# Surrogate-model predictions for possibly hypothetical materials

[ML-r2SCAN] Hf₂Ni₄SnAl in P-3m1: reflectance (650 nm) = 43 %
[ML-r2SCAN+rVV10] La₂SiO₄Te in Pbcm: distance to the next valence band = 0.00 eV
[ML-r2SCAN+rVV10] La₄Y₄Si₂Te₄PdSe in P2/m: lowest plasma frequency = 1.4 eV
[ML-r2SCAN with HSE06 band edges] CsK₂Ho(PO₄)₂ in P-3m1, Tb_Ho center, optimal growth conditions for forming the defect (remark: further charges may be stable): formation energy with Fermi level at valence band top (charge 0) = -0.1 eV
[ML-r2SCAN] Ca₃TeO₆ (tricalcium tellurate) in Pna2₁: cohesive energy = 5.2 eV/atom
[ML-r2SCAN+rVV10] TaInTe in R-3m: states at Fermi level = 0.47 per eV per atom
[ML-r2SCAN] Zr₂AuIn in P4/mmm: interband ε2 (3 eV) = 12
[ML-r2SCAN] CaLi₂Zn₁₀ in Fmmm: interband ε2 (2 eV) = 20